BRh / ML-estimated hardness / 13.7 GPa